Machine-learning estimates, not calculations

Pm-3m Ni3Ge(111) on a R-3 ZnPdF6(0001) substrate | surrogate r2SCAN+rVV10 (remark: this method failed a lab check: work of separation) | work of separation: 2.14 J/m²
Pm-3m SmRh(111) on a P6_3/mmc Ti3Al(0001) substrate | surrogate r2SCAN+rVV10 | work of separation: 3.64 J/m²
P4/mmm Ba2Nb5O9(001) on an I4_1/amd YPO4(110) substrate | surrogate r2SCAN+rVV10 (remark: this method failed a lab check: work of separation) | work of separation: 0.91 J/m²
I-42d CuGaS2(110) on a F-43m InAs(110) substrate | surrogate r2SCAN+rVV10 | work of separation: 0.5 J/m²
P-3m1 MgCl2(0001) on a Fm-3m LiCl(100) substrate | surrogate r2SCAN+rVV10 | work of separation: 0.17 J/m²
P4_2/mnm RuO2(100) on an I4/mmm Ca4P2O(001) substrate | surrogate r2SCAN+rVV10 (remark: this method failed a lab check: work of separation) | work of separation: 1.74 J/m²
Pm-3m FeNi3(111) on a Fd-3m C(111) substrate | surrogate r2SCAN+rVV10 (remark: this method failed a lab check: work of separation) | work of separation: 5.05 J/m²
Cmcm CaAg(001) on a C2/m AlNbO4(001) substrate | surrogate r2SCAN+rVV10 (remark: this method failed a lab check: work of separation) | work of separation: 0.75 J/m²
Na(110) on W-ended W2B(001) (CuAl2 structure) | surrogate r2SCAN+rVV10 (remark: this method has passed no lab check, and failed one on pairs that react) | work of separation: 1.65 J/m²
P6_3mc AlN(0001)A on a Fm-3m CoO(100) substrate | surrogate r2SCAN+rVV10 | work of separation: 1.98 J/m²
P-6m2 TaN(10-11) on a Cmcm LaRh(010) substrate | surrogate r2SCAN+rVV10 | work of separation: 2.59 J/m²
P6_3/mmc Ru(0001) on a Pm-3m YbHg(110) substrate | surrogate r2SCAN+rVV10 | work of separation: 3.06 J/m²